# Approximate values from a learned model for possibly hypothetical materials (not simulated directly)

compound  symmetry  case  method  remark  result
orthorhombic scandium monogermanide (010)/orthorhombic silicon diselenide (010) junction  -  -  ML-r²SCAN+rVV10  this method failed a lab check  work of separation W_sep 0.8 J m⁻²
I4/mcm W2B(101) on P63/mmc Re(0001)  -  -  ML-r²SCAN+rVV10  this method failed a lab check  work of separation W_sep 5.8 J m⁻²
Lu2SnO5  C2/c  -  ML-DFT-r2SCAN  -  εs 14
LuOsSi2(210) slab  Pnma  -  ML-DFT-r2SCAN  -  vacuum work function 4.2 eV
NaYSiS4  P21  -  ML-DFT-r2SCAN  -  isotropic average of the lattice thermal conductivity tensor at room temperature without isotopic disorder (phonon Boltzmann equation, r2SCAN meta-GGA) 0.9 W m-1 K-1
ZrRhAu(10-10) slab  P-62m  -  ML-DFT-r2SCAN  -  vacuum work function 4.3 eV
K2NiHgSb2(101) slab  I-42d  -  an ML model of the study of adsorption in HSE06 (starting from r²SCAN's structures)  -  adsorption energy E_ads of CO calculated with the HSE06 hybrid functional -1.3 eV
cubic silicon(110)/cubic tin telluride (100) stack  -  -  ML-r²SCAN+rVV10 with HSE06 band edges  -  barrier height for holes going from Si to SnTe -0.7 eV
La4Mn5In5Ir6  R-3m  neutral Mn vacancy, Mn-rich  ML-DFT-r2SCAN  -  energy of formation 0.8 eV
Nd3CuSiS7  P63  -  ML-DFT-r2SCAN  -  incompressibility 71 GPa
MoCoTeO6 bilayer  -  -  ML-r²SCAN+rVV10  this method failed a lab check  ideal work of separation 0.54 J m⁻²
zirconium ditelluride–bismuth oxybromide monolayer interface  -  -  ML-r²SCAN+rVV10 with HSE06 band edges  this method failed a lab check  electron barrier height 0.1 eV
Pt  Fm-3m  dilute Al solute  ML-DFT-r2SCAN  -  enthalpy of solution from the pure element -3.0 eV
Tl2Ba2GeSe5  Pm  neutral Ba vacancy defect (VBa), barium-rich environment  ML-r²SCAN+rVV10  -  energy of formation 6.5 eV
K2In2As3  C2/m  temperature: 300  ML-DFT-r2SCAN  -  isotropic average of the lattice thermal conductivity tensor at room temperature without isotopic disorder (phonon Boltzmann equation, r2SCAN meta-GGA) 1.4 W m-1 K-1
Ra2CaMoO6  Fm-3m  -  ML-DFT-r2SCAN  -  εs 28
As3GaO6  Cmc21  -  ML-DFT-r2SCAN  -  high-frequency dielectric constant 3.6
LiBiSnS4  P4/nnc  -  ML-DFT-HSE06  -  predicted electronic band gap 1.9 eV
NbCrCo2(311) slab  Fm-3m  -  ML-DFT-r2SCAN  -  vacuum work function 3.9 eV
In2TiB5  Cmcm  -  ML-DFT-r2SCAN  -  modulus of elasticity in shear 67 GPa
amorphous SiO2/HfO2 with an oxide layer of 75% Pr and 25% Bi  -  -  ML-DFT-r2SCAN  a learned potential made the glass; this method failed a lab check; the HfO2 is largely crystalline  Vth change -0.68 V
a-Sc0.7Al0.3O1.5 gate dielectric on 3C-SiC  -  -  ML-r²SCAN with hybrid band edges  a learned potential made the glass; this method failed a lab check  conduction band offset (Sc0.7Al0.3O1.5 relative to 3C-SiC) 2.7 eV
Ti12ZnRh15Au2  P4/mmm  -  ML-DFT-r2SCAN  -  modulus of elasticity in shear 62 GPa
Ge0.90625In0.09375/silicon heterojunction, pseudomorphic on GaAs(110)  -  -  ML-HSE06+SOC  this method failed a lab check  barrier height for holes going from In0.09375Ge0.90625 to Si 0.7 eV
Ce2BiO2  I4/mmm  -  ML-DFT-r2SCAN  -  formation energy -2.9 eV atom⁻¹
Sr2W2C3  C2/m  (31-1) surface  ML-DFT-r2SCAN  -  vacuum work function 2.9 eV
trichromium silicide on top of β-Ga2O3(001)  -  -  ML-r²SCAN with HSE06 band edges  this method failed a lab check  electron barrier height 0.5 eV
orthorhombic magnesium silicon nitride (100)/cubic FeNi3(111) junction  -  -  ML-r²SCAN+rVV10  this method failed a lab check  work of separation W_sep 2.8 J m⁻²
C4H12N2O8SeU  C2/m  -  ML-r²SCAN+rVV10  -  hole eff. mass 10 m₀
Ge5TeS4(010) slab  P21/c  -  an ML model of the study of adsorption in HSE06 (starting from r²SCAN+rVV10's structures)  -  hybrid-DFT (HSE06) adsorption energy for *S 0.7 eV
MgRh  Cmcm  -  ML-DFT-r2SCAN  -  bulk resistivity at room temperature 10 uOhm cm
a-SiO2/molybdenum oxide/a-HfO2 heterostructure with an interlayer cation sheet density of 10.9×10¹⁴ cm⁻²  -  -  ML-DFT-r2SCAN  a learned potential made the glass; this method failed a lab check; the HfO2 is largely crystalline  Vth change -0.25 V